Estimates for ideal, clean interfaces

We ran ML-estimated r2SCAN+rVV10 on Ba2BiSbO6(11-20) (R-3) with an Au(100) (Fm-3m) overlayer (remark: this method failed a lab check: work of separation) and found that its work of separation W_sep is 0.82 J m-2.

We ran ML-estimated r2SCAN+rVV10 on ZrO2(100) (Pca21) with a ZrN(100) (Fm-3m) overlayer (remark: this method failed a lab check: work of separation) and found that its work of separation W_sep is 1.97 J m-2.

We ran ML-estimated r2SCAN+rVV10 on CuTe(001) (Pmmn) with a RuAl(110) (Pm-3m) overlayer and found that its work of separation W_sep is 1.47 J m-2.

We ran ML-estimated r2SCAN+rVV10 on CaO(100) (Fm-3m) with a Nb3Te4(10-10) (P63/m) overlayer (remark: this method failed a lab check: work of separation) and found that its work of separation W_sep is 0.91 J m-2.

We ran ML-estimated r2SCAN+rVV10 on B(10-11) (R-3m) with an YCu5(0001) (P6/mmm) overlayer (remark: this method failed a lab check: work of separation) and found that its work of separation W_sep is 4.01 J m-2.

We ran ML-estimated r2SCAN+rVV10 on the interface between Ca(111) and Ta-terminated Ta2AlC(0001) (remark: this method has passed no lab check, and failed one on pairs that react) and found that its work of separation W_sep is 2.3 J m-2.

When SrIn2O4(001) (Pnma) with a SrTiO3(110) (Pm-3m) overlayer is calculated with ML-estimated r2SCAN+rVV10, the work of separation W_sep is 1.58 J m-2.

We ran ML-estimated r2SCAN+rVV10 on Pnma Pt2Ge3(100) on Pnnm CaCl2(010) (remark: this method failed a lab check: work of separation) and found that its work of separation W_sep is 0.56 J m-2.